Output of a DFT surrogate for possibly hypothetical materials (not calculations)

ML-r²SCAN predicts that amorphous B-La-Si-O (cation ratio B:La:Si = 74:21:5) (remark: a learned potential made the glass) has a static relative permittivity εr of 8. ML-r²SCAN gives amorphous Si28.8W5.1O52.9N13.2 (remark: a learned potential made the glass) a static relative permittivity εr of 5.6. ML-r²SCAN gives amorphous P-Sr-Ta-O (cation ratio P:Sr:Ta = 68:27:5) (remark: a learned potential made the glass) a static relative permittivity εr of 7.0. ML-r²SCAN gives amorphous In43Zn36Ta11S10 oxide (remark: a learned potential made the glass) a static relative permittivity εr of 15.